Machine-learning estimates, not calculations

[estimated r2SCAN+rVV10] hexagonal ZnS(10-10) [4H polytype]/rhombohedral SbI3(0001): separation work = 0.2 J m-2
[estimated r2SCAN+rVV10] Fm-3m HoTe(100) on P63/mmc PtSb(10-11): separation work = 1.8 J m-2
[estimated r2SCAN+rVV10] cubic LaH2(111)/scheelite-type CaZnF4(001) (remark: this method failed a lab check: work of separation): separation work = 0.9 J m-2
[estimated r2SCAN+rVV10] tetragonal W5Si3(110)/α-AlAsO4(01-12) (remark: this method failed a lab check: work of separation): separation work = 2.4 J m-2